Approximate values from a learned model (not first-principles results):

ML-DFT-r2SCAN predicts that a pair of Zn_Au and Au_Zn antisite defects in Nb2AuZn (P21/m) (charge: 0) has a total energy change on exchanging the positions of two nearby atoms of 0.0 eV. ML-DFT-HSE06 predicts that a Cl_Se center in GeAsSe (Pnna) (remark: further charges may be stable) has a (+/0) thermodynamic transition level above the valence band edge of 1.6 eV. ML-DFT-r2SCAN predicts that Pd-doped Ta at 900 K has a ΔG_seg (bulk → GB) of -0.5 eV. ML-r2SCAN with hybrid band edges predicts that a-Be0.7Ta0.3O1.45 on top of 1L-MoS2 (remark: a learned potential made the glass; this method failed a lab check) has a conduction band offset (Be0.7Ta0.3O1.45 relative to MoS2) of 2.2 eV. ML-r2SCAN+rVV10 predicts that F-43m LiZnP(110) on Fm-3m LiF(100) (remark: this method failed a lab check) has a work of separation of 0.3 J/m^2. ML-DFT-r2SCAN gives amorphous Si69Sc31 oxynitride with 18% N (remark: a learned potential made the glass) a predicted band gap including tail states of 3.4 eV. ML-r2SCAN+rVV10 predicts that NiSb3AsPd3 (0 0 1) (Pnma) has a vacuum work function of 4.8 eV. ML-r2SCAN with HSE06 band edges gives the ScGe/AlN(0001) contact (remark: this method failed a lab check) an electron Schottky barrier of 2.3 eV. ML-r2SCAN+rVV10 with HSE06 band edges gives a V_N center in Sr2MgAlN3 (P21) (at the allowed chemical potentials that minimize its formation energy) (remark: further charges may be stable) a ΔHf (EF = E_VBM + Eg/2) of 1.1 eV. ML-r2SCAN with HSE06's shift gives non-crystalline silicon-tellurium (15 at.% Si and 85 at.% Te) (remark: a learned potential made the glass; this method failed a lab check) a predicted optical band gap (Tauc) of 0.7 eV. an ML model of a dielectric-dependent hybrid+SOC gives the β-AlIn0.5Ga0.5O3/β-Al0.5In0.25Ga1.25O3 interface, (001) orientation, at the in-plane lattice constant of β-Al0.5Ga1.5O3 (remark: this method failed a lab check) a VBM of β-AlIn0.5Ga0.5O3 relative to β-Al0.5In0.25Ga1.25O3 of 0.0 eV. ML-DFT-r2SCAN predicts that a pair of Au_Si and Si_Au antisite defects in Ni2AuSi (Pmn21) (charge: 0) has a total energy change on exchanging the positions of two nearby atoms of 1.1 eV.